| formula | symmetry | system | method | remark | energy of formation for net charge 0 with the electron chemical potential at the VBM [eV] |
|---|---|---|---|---|---|
| AlBiS3 | P21/m | S(Bi) center, at the allowed chemical potentials that minimize its formation energy | ML-r2SCAN+rVV10 with HSE06 band edges | further charges may be stable | 1.2 |
| BaCaSe2 | Pmc21 | O on Se's site, in the growth that favours it most | ML-r2SCAN+rVV10 with HSE06 band edges | further charges may be stable | 1.2 |